Estimates, from a fitted model

For each compound: ML-estimated Debye temperature [K]; ML-estimated volume per atom [Å^3]
ScBRh (P-62m): 440, 13.06
neodymium zirconium antimonide NdZrSb: 234, 26.1
Gd6Ru2In0.95Sn0.05: 190, 26.2
scandium aluminum silicide ScAlSi: 557, 17.28
Fe3Mn: 452, 11.93
CaSr(SiO<sub>3</sub>)<sub>2</sub>: 538, 12.91
DySb<sub>2</sub>Ru<sub>2</sub>: 249, 19.89
Cs3IBr2: 138, 42.5
copper silver hafnium selenide Cu<sub>0.025</sub>Ag<sub>0.025</sub>HfSe<sub>3</sub>: 200, 23.5
chromium indium carbide Cr<sub>2</sub>InC: 440, 12.63
lanthanum beryllium antimonide La<sub>6</sub>BeSb<sub>15</sub>: 218, 28.8
Ba5In4Sb5: 168, 35.7
intermetallic YbFe (Pm-3m): 204, 21.2
Ba<sub>0.42</sub>Ni<sub>4</sub>Sb<sub>10.19</sub>Sn<sub>1.81</sub>: 254, 23.1
intermetallic V<sub>1.73</sub>Ru<sub>0.27</sub>: 445, 13.65
cesium copper potassium sulfide Cs<sub>0.03</sub>Cu<sub>8</sub>K<sub>2.97</sub>S<sub>6</sub> (C2/m): 248, 18.68